Estimated by a model fitted to DFT

Diffusing Pt interstitials, q = +1 in SiO2 (space group P3221) (α-quartz) was studied in surrogate r2SCAN, where its migration barrier equals 0.61 eV. Within ML-HSE06, B on Si's site next to In on Si's site in 4H-SiC is found to have an association energy for B_Si(-1) + In_Si(0) → B_Si–In_Si(-1) of 0.48 eV. The 1NN complex of the F_O substitutional defect with the Lu-on-Zr substitution in monoclinic ZrO2 was studied in estimated HSE06, where its neutral complex dissociation energy equals 5 eV. Within ML-predicted HSE06, an extra Cl atom between lattice sites as a nearest neighbour of the Sn vacancy in litharge-type SnO (remark: shallow levels aren't counted) is found to have a ε(0/-1) above the valence band maximum of 0.09 eV. Within ML-estimated r2SCAN, substitutional As on the Zr sublattice diffusing with a Zr vacancy in ZrN (rock-salt) is found to have a hopping barrier for long-range diffusion of 3.07 eV. Within surrogate HSE06, Ga on Zn's site next to interstitial Mn in wurtzite ZnO (remark: shallow levels aren't counted) is found to have a transition level above valence band (+2/+1) of 1.54 eV. Within surrogate HSE06, substitutional Mg on the Ga site with the Zr_Ga substitutional defect as its nearest neighbour in zinc-blende GaP is found to have a binding energy evaluated at the valence band's top of 0.42 eV. Cr at an interstitial site immediately neighbouring substitutional Sb on the Sn site in rutile SnO2 was studied in estimated HSE06, where its binding energy when E_F lies at mid-gap equals -0.83 eV. One Li atom in place of a host Al atom with a single Re atom replacing Al as its nearest neighbour in wurtzite AlN was studied in ML-estimated HSE06 (remark: shallow levels aren't counted), where its ε(0/-1) − E_V equals 3.17 eV. Within ML-predicted HSE06, the nearest-neighbour configuration of one Se atom in place of a host N atom and the Mo_Ga substitutional defect in wurtzite GaN is found to have a complex binding energy with E_F at mid-gap of -0.26 eV. The S_O-Zn_Ti pair in anatase TiO2 (space group I41/amd) was studied in ML-predicted HSE06, where its energy gain upon S_O(+8) + Zn_Ti(-2) → S_O–Zn_Ti(+6) equals 2.84 eV. Within estimated HSE06, a nearest-neighbor pair of a Mo_Al substitution and Be in place of one Al atom in α-Al2O3 (remark: shallow levels aren't counted) is found to have a E_C − ε(+2/+1) of 5.95 eV.